A fitted model's guesses for known or invented materials (not first-principles results)

Calculations on CuPd(110) on a Ni2Si(210) (Co2Si structure) substrate with ML-r2SCAN+rVV10 (remark: this method failed a lab check) yield a work of interfacial separation per unit area of 3.66 J/m^2. Calculations on K(110) on an Al-terminated Ti3AlC2(0001) (312 MAX structure) substrate with ML-r2SCAN+rVV10 (remark: this method failed a lab check) yield a work of interfacial separation per unit area of 0.80 J/m^2. Calculations on Pt(111) on an Y2Si2O7(110) (thortveitite structure) substrate with ML-r2SCAN+rVV10 (remark: this method failed a lab check) yield a work of interfacial separation per unit area of 1.09 J/m^2. With ML-r2SCAN+rVV10, we obtain for Pd(001) on a LaPO4(001) (monazite structure) substrate (remark: this method failed a lab check) a work of interfacial separation per unit area of 0.90 J/m^2. Calculations on Re(0001) on a ThO2(111) (fluorite structure) substrate with ML-r2SCAN+rVV10 (remark: this method failed a lab check) yield a work of interfacial separation per unit area of 1.34 J/m^2. Calculations on Pt(111) on a NbN(001) (rock salt structure) substrate with ML-r2SCAN+rVV10 (remark: this method failed a lab check) yield a work of interfacial separation per unit area of 3.39 J/m^2. With ML-r2SCAN+rVV10, we obtain for CuZn(110) on NaTaO3(120) (orthorhombic perovskite structure) (remark: this method failed a lab check) a work of interfacial separation per unit area of 0.60 J/m^2. With ML-r2SCAN+rVV10, we obtain for TiN(001) on a Mo-terminated Mo3Si(001) (A15 structure) substrate (remark: this method failed a lab check) a work of interfacial separation per unit area of 2.33 J/m^2. With ML-r2SCAN+rVV10, we obtain for Sb(0001) on a TiSi-terminated Ti5Si3(10−11) (Mn5Si3 structure) substrate (remark: this method failed a lab check) a work of interfacial separation per unit area of 1.64 J/m^2. Calculations on Bi(0001) on a Bi2O3(−101) (bismite structure) substrate with ML-r2SCAN+rVV10 (remark: this method failed a lab check) yield a work of interfacial separation per unit area of 0.31 J/m^2. With ML-r2SCAN+rVV10, we obtain for Bi(0001) on an Y2SiO5(−111) (X2 oxyorthosilicate structure) substrate (remark: this method failed a lab check) a work of interfacial separation per unit area of 0.42 J/m^2. With ML-r2SCAN+rVV10, we obtain for Zn(0001) on a ZrN(110) (rock salt structure) substrate (remark: this method failed a lab check) a work of interfacial separation per unit area of 2.32 J/m^2. Calculations on RuAl(110) on a NiGe(210) (MnP structure) substrate with ML-r2SCAN+rVV10 (remark: this method failed a lab check) yield a work of interfacial separation per unit area of 3.04 J/m^2. With ML-r2SCAN+rVV10, we obtain for CuZn(110) on a SnO2(110) (rutile structure) substrate (remark: this method failed a lab check) a work of interfacial separation per unit area of 1.53 J/m^2. With ML-r2SCAN+rVV10, we obtain for TiN(001) on a SrVO3(110) (cubic perovskite structure) substrate (remark: this method failed a lab check) a work of interfacial separation per unit area of 1.29 J/m^2. With ML-r2SCAN+rVV10, we obtain for TiAl(101) on MoO3(100) (molybdite structure) (remark: this method failed a lab check) a work of interfacial separation per unit area of 3.36 J/m^2. With ML-r2SCAN+rVV10, we obtain for Cd(0001) on IrO2(110) (rutile structure) (remark: this method failed a lab check) a work of interfacial separation per unit area of 1.95 J/m^2. With ML-r2SCAN+rVV10, we obtain for Ir(111) on a RuSi(110) (caesium chloride structure) substrate (remark: this method failed a lab check) a work of interfacial separation per unit area of 4.57 J/m^2. Calculations on Cu(001) on Ga2O3(0001) (corundum structure) with ML-r2SCAN+rVV10 (remark: this method failed a lab check) yield a work of interfacial separation per unit area of 1.38 J/m^2. Calculations on AgMg(110) on a BaWO4(001) (scheelite structure) substrate with ML-r2SCAN+rVV10 (remark: this method failed a lab check) yield a work of interfacial separation per unit area of 0.61 J/m^2. Calculations on Li(110) on an Al-terminated Ta2AlC(0001) (211 MAX structure) substrate with ML-r2SCAN+rVV10 (remark: this method failed a lab check) yield a work of interfacial separation per unit area of 2.05 J/m^2. With ML-r2SCAN+rVV10, we obtain for Mo(110) on RuO2(100) (rutile structure) (remark: this method failed a lab check) a work of interfacial separation per unit area of 4.48 J/m^2. With ML-r2SCAN+rVV10, we obtain for Mo(110) on a Ti-terminated CaTiO3(010) (orthorhombic perovskite structure) substrate (remark: this method failed a lab check) a work of interfacial separation per unit area of 2.20 J/m^2. Calculations on Cu(111) on a TiSi2(001) (C54 structure) substrate with ML-r2SCAN+rVV10 (remark: this method failed a lab check) yield a work of interfacial separation per unit area of 3.19 J/m^2. Calculations on K(110) on Si-ended Ti3SiC2(0001) (312 MAX structure) with ML-r2SCAN+rVV10 (remark: this method failed a lab check) yield a work of interfacial separation per unit area of 1.22 J/m^2. With ML-r2SCAN+rVV10, we obtain for Sr(111) on a V2C(110) (ζ-Fe2N structure) substrate (remark: this method failed a lab check) a work of interfacial separation per unit area of 1.98 J/m^2. With ML-r2SCAN+rVV10, we obtain for Ru(0001) on an YF3(111) (β-YF3 structure) substrate (remark: this method failed a lab check) a work of interfacial separation per unit area of 0.75 J/m^2. With ML-r2SCAN+rVV10, we obtain for Mo(110) on a Zr-terminated Zr2SnC(0001) (211 MAX structure) substrate (remark: this method failed a lab check) a work of interfacial separation per unit area of 4.48 J/m^2. Calculations on V(110) on an YOF(0001) (rhombohedral oxyfluoride structure) substrate with ML-r2SCAN+rVV10 (remark: this method failed a lab check) yield a work of interfacial separation per unit area of 0.69 J/m^2. With ML-r2SCAN+rVV10, we obtain for Ba(110) on a WSi-terminated W5Si3(110) (W5Si3 structure) substrate (remark: this method failed a lab check) a work of interfacial separation per unit area of 2.17 J/m^2. With ML-r2SCAN+rVV10, we obtain for Fe(110) on a Nb-terminated Nb2AlC(0001) (211 MAX structure) substrate (remark: this method failed a lab check) a work of interfacial separation per unit area of 5.06 J/m^2. Calculations on Co(0001) on a TiSi-terminated Ti5Si3(10−11) (Mn5Si3 structure) substrate with ML-r2SCAN+rVV10 (remark: this method failed a lab check) yield a work of interfacial separation per unit area of 3.80 J/m^2.